Task: estimate the ML-r²SCAN result for rhombohedral MgHf4(PO4)6 (R-3) (remark: without LO-TO splitting).
Answer: highest optical phonon frequency at Γ 1249 cm^-1

Task: estimate the ML-r²SCAN result for a (10-10)-oriented hexagonal Mg2PdGa surface (P63/mmc).
Answer: E_vac − EF 3.9 eV

Q: What does ML-HSE06 give for monoclinic C4H8Br2CdN8 (P21/c)?
A: The estimated VBM–CBM gap is 5.0 eV.

Task: estimate the ML-r2SCAN and r2SCAN+rVV10 result for monoclinic Cs3Y2ScSe6 (C2/m).
Answer: optical permittivity ε_opt 5.3

Q: What does ML-r²SCAN give for CsLiTl6S4 (C2/m)?
A: The ΔEf is -0.7 eV per atom.

Task: estimate the ML-r²SCAN result for Zr2Si on GaN(0001).
Answer: interface energy -0.9 J/m^2

Task: estimate the ML-r²SCAN result for a (110)-oriented orthorhombic PbAl2O5 surface (Cmcm).
Answer: IP 6.8 eV

Task: estimate the ML-r2SCAN+rVV10 result for P-3m1 NiTe2(0001) on C2/c BiVO4(010) (remark: this method failed a lab check).
Answer: work of separation W_sep 0.4 J/m^2

Q: What does ML-r2SCAN on a learned potential's paths give for potassium vacancy (V_K) diffusion in monoclinic dipotassium terephthalate (P21/c) (ion charge: 1, path: the easiest)?
A: The Em is 0.6 eV.

Q: What does ML-r2SCAN+rVV10 with HSE06 band edges give for tetragonal CdZnTe2(100) [zincblende (110)] covered by vacancy-ordered double perovskite Cs2ZrCl6(110)?
A: The valence band offset of the film with respect to the substrate is -3.1 eV.

Q: What does ML-r²SCAN give for paired Pr-on-Ge and Ge-on-Pr antisites in hexagonal PrCuGe (P63/mmc) (charge: 0)?
A: The ΔE for site exchange of a nearby atom pair is 5.0 eV.

Q: What does ML-RPBE give for a (0001)-oriented rhombohedral Y3Sn6BiTe12 surface (R-3m)?
A: The OH adsorption energy (RPBE) is 1.0 eV.

Task: estimate the ML-r2SCAN+U on a learned potential's paths result for interstitial oxygen (O_i) diffusion in orthorhombic BTiO3 (Pnma) (ion charge: -2, path: the easiest).
Answer: Em 0.3 eV

Q: What does ML-HSE06 give for InOI (I41/a)?
A: The ε(0) is 10.

Q: What does ML-r²SCAN give for a neutral In vacancy in In2SPt (Fmmm) (In-rich)?
A: The energy of formation is 1.5 eV.

Q: What does ML-r²SCAN give for a-Ni–As–Se (22 at.% Ni, 24 at.% As and 54 at.% Se) (remark: a learned potential made the glass)?
A: The static dielectric constant ε0 is 13.

Q: What does ML-r2SCAN+rVV10 give for amorphous Ta40Se43Te17 (remark: a learned potential made the glass)?
A: The Young's modulus E is 51 GPa.

Task: estimate the ML-HSE06 result for monoclinic AgPdNbO4 (C2).
Answer: optical permittivity ε_opt 5.6

Q: What does ML-r2SCAN+rVV10 give for Zr(0001) on Na2O(110) (antifluorite structure) (remark: this method failed a lab check)?
A: The work of separation W_sep is 2.0 J/m^2.

Task: estimate the ML-r2SCAN+U result for a (101)-oriented kagome-staircase nickel orthovanadate surface.
Answer: surface energy 1.1 J/m^2

Q: What does ML-RPBE give for the (100) surface of Ba3BN3 (P21/c)?
A: The adsorption energy of atomic nitrogen at the GGA-RPBE level is 0.8 eV.

Q: What does ML-r2SCAN with hybrid band edges give for the interface between Hf0.8Sr0.2O1.8 and single-layer WS2 (remark: a learned potential made the glass; this method failed a lab check)?
A: The conduction band offset of the insulator with respect to the semiconductor is 2.7 eV.

Task: estimate the ML-r²SCAN result for the (011) surface of LaPr17Dy6O36 (P1) (from the bulk band edges) (remark: 4f levels left out).
Answer: IP 5.0 eV

Q: What does ML-r2SCAN with HSE06 band edges give for Fe_Sb in trigonal CaVSbO6 (P-31c) (Δμ at the growth limit of lowest defect ΔHf) (remark: further charges may be stable)?
A: The ΔHf (EF = E_VBM + Eg/2) is 1.5 eV.

Task: estimate the ML-r2SCAN+rVV10 result for a (101)-oriented tetragonal LISe surface (P-421m).
Answer: IP 5.9 eV

Q: What does ML-r2SCAN+rVV10 with HSE06 band edges give for single-layer BiOBr/Pt(111) (remark: this method failed a lab check)?
A: The Schottky barrier height for electrons is 0.2 eV.

Q: What does ML-r²SCAN give for tetragonal V2Cr3Au4 (I4/mmm)?
A: The free-carrier plasma frequency is 3.2 eV.

Task: estimate the ML-r²SCAN result for O and Sn on each other's sites in ScTi7Sn3O5 (P63/mcm) (charge: 0).
Answer: ΔE for site exchange of a nearby atom pair 2.9 eV

Task: estimate the ML-r²SCAN result for monoclinic P20S3 (Pc) (remark: without LO-TO splitting).
Answer: highest optical phonon frequency at Γ 515 cm^-1

Q: What does ML-r²SCAN give for orthorhombic Ti6Zn7Sb2Au2 (Cmm2)?
A: The shear elastic modulus is 59 GPa.

Q: What does ML-r²SCAN give for Ca2C3 (I-43d)?
A: The ΔEf is -0.1 eV per atom.

Task: estimate the ML-HSE06+D3 result for monoclinic Mg2CdSe3 (C2/m).
Answer: ΔEf -1.1 eV per atom